# Neural-network predictions

amorphous As23S77 by ML-r2SCAN+D3 (remark: a learned potential made the glass) -> form. energy 0.01 eV atom⁻¹